Values estimated by a neural network for materials that may not exist

| compound | space group | system | theory | result |
|---|---|---|---|---|
| SrAlO3 | Pm-3m | neutral missing oxygen atom, at the O-rich extreme | ML-r2SCAN+U | formation energy E_f -0.4 eV |
| C16H18N2O3 | P21 | - | ML-r2SCAN+rVV10 | incompressibility 13 GPa |